Compound; Space group; System; Theory; Remark; Result
monoclinic Tl2CaZrS4; C2/c, monoclinic; -; ML-r²SCAN+rVV10; -; vibrational Helmholtz energy A_vib at 1000 K -444 meV/atom
trigonal Ca2MgO3; P-3m1, trigonal; N-on-O substitution, at the defect's most favorable μ limit; ML-r²SCAN with HSE06 band edges; further charges may be stable; E_form at the VBM (q = 0) 1.37 eV